crystal	symmetry	case	theory	ΔE_f [eV]
H3TaO4	C2/c, no. 15	point defect v_H^{0}, μ_H at the H-rich limit	ML-DFT (r2SCAN)	3.1
SmBiS3	P42/mnm	neutral Sm vacancy, Sm-rich	ML-r2SCAN+rVV10	8.3
Cu2NO4F	C2/c, no. 15	point defect v_N^{0}, μ_N at the N-rich limit	ML-DFT (r2SCAN)	2.9
InCa2C	R-3m, no. 166	point defect v_C^{0}, μ_C at the C-rich limit	ML-DFT (r2SCAN)	0.9
Th2LiRb3S6	C2/m, no. 12	point defect v_S^{0}, μ_S at the S-rich limit	ML-r2SCAN+rVV10	5.1
iron	P63/mmc, no. 194	point defect v_Fe^{0}, μ_Fe at the Fe-rich limit	ML-DFT (r2SCAN)	1.5
Li2ZrN2	P42/nmc	neutral N vacancy, N-rich	ML-DFT (r2SCAN)	4.1
Hg2SrO3	Cc, no. 9	point defect v_O^{0}, μ_O at the O-rich limit	ML-DFT (r2SCAN)	1.5
Tl4BeGa3Ti3O16As	P21, no. 4	point defect v_O^{0}, μ_O at the O-rich limit	ML-hybrid DFT (HSE06)	2.3
SrSiN2	Cmce, no. 64	point defect v_Si^{0}, μ_Si at the Si-rich limit	ML-DFT (r2SCAN)	8.8
TcAcNa2N4	Pc, no. 7	point defect v_Ac^{0}, μ_Ac at the Ac-rich limit	ML-DFT (r2SCAN)	8.1
strontium nickel molybdate	P-1, no. 2	point defect v_Sr^{0}, μ_Sr at the Sr-rich limit	ML-r2SCAN+U	9.0
U3Ta7Cu3NiO29	P21/m	neutral O vacancy, O-rich	ML-DFT (r2SCAN)	3.8
Y3Pt2Al9	Immm	neutral Pt vacancy, Pt-rich	ML-DFT (r2SCAN)	3.6
Sn4Pt4Tb3	Immm, no. 71	point defect v_Tb^{0}, μ_Tb at the Tb-rich limit	ML-DFT (r2SCAN)	3.7
EuMoSe4F	P21/c	neutral Mo vacancy, Mo-rich	ML-DFT (r2SCAN)	4.2
Y2ZrN	P63/mmc	neutral N vacancy, N-rich	ML-DFT (r2SCAN)	4.3
Ho2Te5	Cmcm	neutral Te vacancy, Te-rich	ML-r2SCAN+rVV10	0.5
Ge3DyHo4	Pmn21, no. 31	point defect v_Ho^{0}, μ_Ho at the Ho-rich limit	ML-DFT (r2SCAN)	2.1
Rh2Ir	R-3m	neutral Ir vacancy, Ir-rich	ML-DFT (r2SCAN)	1.7
SrBBi	Pnma, no. 62	point defect v_B^{0}, μ_B at the B-rich limit	ML-r2SCAN+rVV10	1.0
Zn6Au5Ir	C2/m, no. 12	point defect v_Zn^{0}, μ_Zn at the Zn-rich limit	ML-DFT (r2SCAN)	0.6
Ti2As2O7	C2/c, no. 15	point defect v_O^{0}, μ_O at the O-rich limit	ML-DFT (r2SCAN)	3.5
Pd3As2P4	Pbca, no. 61	point defect v_As^{0}, μ_As at the As-rich limit	ML-DFT (r2SCAN)	2.5